{"formula": "La3Ni2Sb2N3", "sg": "I4/mmm, no. 139", "case": "(0 0 1) surface", "xc": "ML-r2SCAN", "direction-averaged surface stress (tensile positive) [N/m]": 1.54}
{"formula": "Rb2LiAlP2", "sg": "Ibam, no. 72", "case": "(1 0 1) surface", "xc": "ML-r2SCAN", "direction-averaged surface stress (tensile positive) [N/m]": 0.28}
{"formula": "La2Mo2O7", "sg": "Pnnm, no. 58", "case": "(0 1 0) surface", "xc": "ML-r2SCAN", "direction-averaged surface stress (tensile positive) [N/m]": 0.50}
{"formula": "SrCu2As2", "sg": "I4/mmm, no. 139", "case": "(1 0 3) surface", "xc": "ML-r2SCAN", "direction-averaged surface stress (tensile positive) [N/m]": 1.20}